# Approximate values from a learned model for materials that may not exist (not first-principles results)

interface between RuAl(110) and PtSi(210) by ML-r2SCAN+rVV10 (remark: this method failed a lab check) -> W_sep 3.2 J m⁻²
interface between Ag(001) and TaB(111) by ML-r2SCAN+rVV10 (remark: this method failed a lab check) -> W_sep 2.6 J m⁻²
interface between Ce(111) and Si-terminated Ti3SiC2(0001) by ML-r2SCAN+rVV10 (remark: this method failed a lab check) -> W_sep 3.5 J m⁻²
K(110) on V-ended VB2(0001) (aluminium diboride structure) by ML-r2SCAN+rVV10 (remark: this method failed a lab check) -> W_sep 1.2 J m⁻²
Al(001) on Ta-ended Ta2N(10−11) (ε-Fe2N structure) by ML-r2SCAN+rVV10 (remark: this method failed a lab check) -> W_sep 3.9 J m⁻²
interface between CuPd(110) and Ni2B(101) by ML-r2SCAN+rVV10 (remark: this method failed a lab check) -> W_sep 3.9 J m⁻²
interface between Sb(0001) and VN(001) by ML-r2SCAN+rVV10 (remark: this method failed a lab check) -> W_sep 0.6 J m⁻²
interface between Mo(110) and YF3(001) by ML-r2SCAN+rVV10 (remark: this method failed a lab check) -> W_sep 0.9 J m⁻²
interface between Cu(001) and La2SiO5(−101) by ML-r2SCAN+rVV10 (remark: this method failed a lab check) -> W_sep 1.0 J m⁻²
interface between Ga(010) and PtSi(011) by ML-r2SCAN+rVV10 (remark: this method failed a lab check) -> W_sep 2.1 J m⁻²
interface between Ca(111) and C54-structured TiSi2(001) by ML-r2SCAN+rVV10 (remark: this method failed a lab check) -> W_sep 1.9 J m⁻²
interface between La(111) and Ta2Si(101) by ML-r2SCAN+rVV10 (remark: this method failed a lab check) -> W_sep 3.0 J m⁻²
interface between Rh(001) and ThO2(111) by ML-r2SCAN+rVV10 (remark: this method failed a lab check) -> W_sep 1.6 J m⁻²
interface between Zn(0001) and SrMoO4(001) by ML-r2SCAN+rVV10 (remark: this method failed a lab check) -> W_sep 0.4 J m⁻²
interface between Ba(110) and Mo-terminated Mo3Si(110) by ML-r2SCAN+rVV10 (remark: this method failed a lab check) -> W_sep 2.1 J m⁻²
interface between TiN(001) and SnO2(100) by ML-r2SCAN+rVV10 (remark: this method failed a lab check) -> W_sep 1.9 J m⁻²
interface between Al(001) and SrMoO4(112) by ML-r2SCAN+rVV10 (remark: this method failed a lab check) -> W_sep 0.8 J m⁻²
Ir(001) on HfGeO4(112) (scheelite structure) by ML-r2SCAN+rVV10 (remark: this method failed a lab check) -> W_sep 2.1 J m⁻²
interface between Co(0001) and Ta2O5(111) by ML-r2SCAN+rVV10 (remark: this method failed a lab check) -> W_sep 1.3 J m⁻²
interface between La(111) and TiO2-terminated SrTiO3(001) by ML-r2SCAN+rVV10 (remark: this method failed a lab check) -> W_sep 2.6 J m⁻²
interface between Ni(111) and Ta2Si(112) by ML-r2SCAN+rVV10 (remark: this method failed a lab check) -> W_sep 4.6 J m⁻²
interface between Cu3Au(111) and WO3(010) by ML-r2SCAN+rVV10 (remark: this method failed a lab check) -> W_sep 0.7 J m⁻²
Au(001) on Ca-ended CaSnO3(010) (orthorhombic perovskite structure) by ML-r2SCAN+rVV10 (remark: this method failed a lab check) -> W_sep 0.9 J m⁻²
interface between Ta(110) and zinc blende-structured SiC(110) by ML-r2SCAN+rVV10 (remark: this method failed a lab check) -> W_sep 4.3 J m⁻²
interface between Cd(0001) and C-terminated WC(0001) by ML-r2SCAN+rVV10 (remark: this method failed a lab check) -> W_sep 2.1 J m⁻²
CuAu(101) on Ti-ended Ti5Si3(10−11) (Mn5Si3 structure) by ML-r2SCAN+rVV10 (remark: this method failed a lab check) -> W_sep 3.2 J m⁻²
Cr(110) on TaSi2(0001) (C40 structure) by ML-r2SCAN+rVV10 (remark: this method failed a lab check) -> W_sep 4.6 J m⁻²
interface between Cu3Au(111) and WO3(001) by ML-r2SCAN+rVV10 (remark: this method failed a lab check) -> W_sep 0.7 J m⁻²
interface between Ce(001) and AlF3(11−20) by ML-r2SCAN+rVV10 (remark: this method failed a lab check) -> W_sep 0.9 J m⁻²
interface between RuAl(110) and VB(101) by ML-r2SCAN+rVV10 (remark: this method failed a lab check) -> W_sep 4.5 J m⁻²
interface between W(110) and Ti-terminated Ti2AlN(0001) by ML-r2SCAN+rVV10 (remark: this method failed a lab check) -> W_sep 5.9 J m⁻²
interface between Al(111) and Pd2Si(0001) by ML-r2SCAN+rVV10 (remark: this method failed a lab check) -> W_sep 2.7 J m⁻²